About these data: all values are estimated by a machine-learned model of the named method and are neither calculated nor measured. Some random noise has been added.

Within the estimated HSE06 approximation, the pair stabilization energy (energy saved by combining two neutral defects into a neutral complex) for La on a host lattice site in the first coordination shell of one Ca atom in place of a host Ge atom in germanium takes the value about 2.29 eV.
According to estimated r2SCAN, the relaxed work of separation for a layer of In(101) on a substrate of CoSi2(110) (fluorite structure) with 5.0 atoms/nm² of Cl sandwiched between them (remark: not checked against measurements) equals 0.7 J/m2.
The estimated r2SCAN separation energy per unit area (after relaxation, impurity kept on the side that minimizes the energy) for the Ag(111)-on-Ca-ended orthorhombic perovskite-type CaSnO3(010) interface carrying B impurities at 7.5e14 cm⁻² (remark: not checked against measurements) is about 1.4 J/m².
In this work, the interfacial segregation energy for a single Zr interstitial at the interface of Cd (hcp) on Si(111) (remark: an idealized interface) at the estimated r2SCAN level is -1.7 eV.
Estimated r2SCAN predicts the dopant segregation energy for substitutional P on the Si site in the interfacial region of TiSi (FeB type)/SiGe(001) (remark: an idealized interface) to be -1.55 eV.
For Ge substituting for Si at the junction of Nb3Ge and Si(111) (remark: an idealized interface), we find the estimated r2SCAN bulk-to-interface transfer energy (dopant energy at the best interface site minus that in the semiconductor) to be about 0.2 eV.
The estimated HSE06 defect-pair binding energy for substitutional Ni on the Ge site and the Ru-on-Si substitution on neighbouring sites in SiGe (F-43m) (remark: all defects neutral) is about 0.13 eV.
In this work, the binding energy for Na at a site normally held by Ge immediately neighbouring Ru at a site normally held by Ge in Ge (remark: all defects neutral) at the estimated HSE06 level is 1.8 eV.
For reference, the estimated r2SCAN+rVV10 relaxed work of separation for Cd(0001) deposited over H at 0.85 monolayer coverage on B-ended aluminium diboride-type ZrB2(0001) (remark: this method has passed no lab check, and failed one on pairs that react) is 0.7 J/m².
Estimated work of separation (relaxed separated slabs minus the joined interface, per unit area, with the impurity on its preferred side) for the W(110)/rhombohedral perovskite-type LaAlO3(10-14) boundary decorated with an amount of N equivalent to 0.83 ML (remark: not checked against measurements) (estimated r2SCAN): about 0.6 J/m2.
